Estimates, from a fitted model

# ML-estimated enthalpy of formation from the elements [eV/atom]; ML-estimated modulus of compression [gigapascals]
Pr₄O₃N₂: -2.80 116
LaO₂: -3.27 146
MnZnF₆: -2.57 32.6
La₀.₂₁Y₀.₇₉H₃: -0.62 74
Ho₂Sc: -0.10 45.3
PdO₃: -0.18 79
Ti3In: -0.19 106
potassium tetrabromogallate: -1.43 11.5
SrAl₄Ru: -0.43 81
LuSi₄NiIr₂: -0.79 188
Fm-3m Sr₃Si: -0.31 22.1
CeCuO₃: -2.50 135
Ir3PtSe8: -0.39 86
PdHg₃(SCl₂)₂: -0.62 24.0
Pa-3 SnTe2: -0.21 31.7
dichlorine tetroxide: 0.02 10.0